Estimated by a model fitted to DFT

| formula | functional | W_sep [J m⁻²] |
|---|---|---|
| Nb₃Te₄(101̄0) [P6₃/m]/LuRh₂(100) [Fd3̄m] | estimated r2SCAN+rVV10 | 2.4 |
| TiAl₃(101) [I4/mmm]/LiPb(101̄1) [R3̄m] | estimated r2SCAN+rVV10 | 1.8 |
| SrCO₃(101) [Pnma]/BeS(110) [F4̄3m] | estimated r2SCAN+rVV10 | 0.7 |
| ScAl₃(100) [Pm3̄m]/WSi₂(001) [I4/mmm] | estimated r2SCAN+rVV10 | 2.8 |